Machine-learned estimates follow: all values approximate what the named method would give, and none is a calculation or measurement. Some random noise has been added.

Applied to the Ag(111)/HfO2(111) (baddeleyite type) stack with 10.3 atoms/nm² of Cl between the layers (remark: not checked against measurements), ML-r²SCAN gives the relaxed interfacial work of separation as 0.3 J/m².
Checked the ML-r²SCAN work of separation for the TiN(001)/MnP-structured NiGe(210) junction incorporating O impurities at 1.1e15 cm⁻² (remark: not checked against measurements) and got 1.3 J/m².
For the Cu(111)-on-rock salt-structured TiN(001) interface carrying 0.15 ML of F (remark: this method has passed no lab check, and failed one on pairs that react), the ML-r2SCAN+rVV10 relaxed film-substrate work of separation is about 0.95 J/m².
Here the relaxed work of separation for W(110) on molybdenum disilicide-structured WSi2(110) with Mg at a coverage of 0.85 ML where the two meet (remark: this method has passed no lab check, and failed one on pairs that react) is given by ML-r2SCAN+rVV10 as about 2.92 J/m².
